# Surrogate-model predictions for materials that may not exist (not simulated directly)

At the ML-r2SCAN level, InCo(CN)6 (space group P63/mmc) shows a Debye temperature from the first moment of the phonon density of states of 1143 K.
At the ML-r2SCAN+U level, Ca2TaSnO6 (space group P21/c) shows a Debye temperature from the first moment of the phonon density of states of 605 K.
According to ML-r2SCAN, CsMgScF6 (space group Imma) has a Debye temperature from the first moment of the phonon density of states of 507 K.
At the ML-r2SCAN level, KCaZn2(BO3)2F (space group P-31c) shows a Debye temperature from the first moment of the phonon density of states of 848 K.
According to ML-r2SCAN+rVV10, Mn4TcTe6Se2 (space group I-42d) has a Debye temperature from the first moment of the phonon density of states of 250 K.
According to ML-r2SCAN, SrNiCu2F8 (strontium nickel copper fluoride) (space group I-4) has a Debye temperature from the first moment of the phonon density of states of 486 K.
According to ML-r2SCAN+rVV10, Ba2MgS3 (barium magnesium sulfide) (space group Pnma) has a Debye temperature from the first moment of the phonon density of states of 337 K.
At the ML-r2SCAN+U level, CoSnTeS6 (space group P-31c) shows a Debye temperature from the first moment of the phonon density of states of 396 K.